Estimates for ideal, clean interfaces

Compound	Theory	Remark	Work of separation [J/m²]
LiYF<sub>4</sub>(112) (scheelite type) with a Rh(001) overlayer	estimated r²SCAN+rVV10	this method failed a lab check: a work of adhesion's change between two substrates	0.6
PtCoO<sub>2</sub>(01−12) (delafossite type) with a NiAl(110) overlayer	estimated r²SCAN+rVV10	this method has passed no lab check, and failed one on pairs that react	2.5
rhombohedral NaYS<sub>2</sub>(0001) covered by orthorhombic BaB<sub>2</sub>Se<sub>6</sub>(001)	estimated r²SCAN+rVV10	-	0.3
hexagonal BaAg<sub>5</sub>(0001) covered by orthorhombic PtGe<sub>2</sub>(010)	estimated r²SCAN+rVV10	-	1.7
tetragonal Sr<sub>2</sub>TiO<sub>4</sub>(001) covered by cubic CsH(100)	estimated r²SCAN+rVV10	-	0.3
P213 RuGe(100) on R-3m BaGeF6(01-12)	estimated r²SCAN+rVV10	-	0.6
cubic BaZrO<sub>3</sub>(110) covered by tetragonal LaCuOSe(102)	estimated r²SCAN+rVV10	-	1.3
P3121 IrGe4(0001) on Pm-3m NdZn(111)	estimated r²SCAN+rVV10	-	2.8
monoclinic Ni<sub>3</sub>Sn<sub>4</sub>(20-1) covered by C15 HfMo<sub>2</sub>(100)	estimated r²SCAN+rVV10	-	3.8
Si-ended CoSi(111) (FeSi type) with an Y(0001) overlayer	estimated r²SCAN+rVV10	this method has passed no lab check, and failed one on pairs that react	3.8
trigonal CaI<sub>2</sub>(0001) covered by cubic HfC(100)	estimated r²SCAN+rVV10	this method failed a lab check: work of separation	0.2
Al<sub>2</sub>O<sub>3</sub>(0001) (corundum structure) with an AgMg(110) overlayer	estimated r²SCAN+rVV10	this method failed a lab check: a work of adhesion's change between two substrates	1.1
hexagonal PrBr<sub>3</sub>(10-11) covered by hexagonal MoTe<sub>2</sub>(0001)	estimated r²SCAN+rVV10	-	0.2
foordite SnNb<sub>2</sub>O<sub>6</sub>(001) covered by trigonal SrMg<sub>2</sub>Sb<sub>2</sub>(10-11)	estimated r²SCAN+rVV10	-	1.1
cubic InAs(110) covered by vacancy-ordered double perovskite Cs<sub>2</sub>ZrCl<sub>6</sub>(110)	estimated r²SCAN+rVV10	-	0.2
Li-ended LiAlO<sub>2</sub>(101) (γ-LiAlO2 type) with a Tl(0001) overlayer	estimated r²SCAN+rVV10	this method failed a lab check: a work of adhesion's change between two substrates	0.4
trigonal Pd<sub>3</sub>P<sub>2</sub>S<sub>8</sub>(0001) covered by tetragonal CrO<sub>2</sub>(100)	estimated r²SCAN+rVV10	this method failed a lab check: work of separation	0.5
MoSi2-type TaNi<sub>2</sub>(110) covered by monoclinic HfTe<sub>3</sub>(001)	estimated r²SCAN+rVV10	-	1.8
cubic GaP(110) covered by hexagonal CaP(10-10)	estimated r²SCAN+rVV10	-	1.2
anti-Ruddlesden–Popper Ca<sub>4</sub>Bi<sub>2</sub>O(001) covered by hexagonal Re(0001)	estimated r²SCAN+rVV10	this method failed a lab check: work of separation	1.6
orthorhombic Cu<sub>3</sub>Sn(001) covered by δ-Ni<sub>2</sub>Si(101)	estimated r²SCAN+rVV10	-	2.7
cubic Ag<sub>2</sub>O(110) covered by cubic V<sub>3</sub>Sb(110)	estimated r²SCAN+rVV10	this method failed a lab check: work of separation	5.1
rhombohedral CaGa<sub>2</sub>As<sub>2</sub>(10-14) covered by orthorhombic ZrGe<sub>2</sub>(001)	estimated r²SCAN+rVV10	this method failed a lab check: work of separation	1
Nb(110) on ReB2(11−20) (rhenium diboride structure)	estimated r²SCAN+rVV10	this method has passed no lab check, and failed one on pairs that react	5.3
tetragonal AgAlSe<sub>2</sub>(101) covered by hexagonal LiPd(10-10)	estimated r²SCAN+rVV10	this method failed a lab check: work of separation	1.7
Pm-3m PdCu3(110) on Pnma NiSi(111)	estimated r²SCAN+rVV10	-	3.8
Pm-3m TbMg(111) on I-42d AgGaTe2(110)	estimated r²SCAN+rVV10	this method failed a lab check: work of separation	2.3
cubic CaS(100) covered by tetragonal Ni<sub>3</sub>P(110)	estimated r²SCAN+rVV10	this method failed a lab check: work of separation	1.1
cubic ThN(100) covered by cubic Laves phase PrPt<sub>2</sub>(100)	estimated r²SCAN+rVV10	-	2.3
F-43m BP(100) on P42/mnm ZnSb2O6(100)	estimated r²SCAN+rVV10	-	3.5
Pm-3m TmTl(110) on P4/mmm BaNb4O6(001)	estimated r²SCAN+rVV10	-	2.1
rhombohedral NaTmS<sub>2</sub>(10-14) covered by trigonal Sm<sub>2</sub>O<sub>2</sub>Se(01-11)	estimated r²SCAN+rVV10	-	1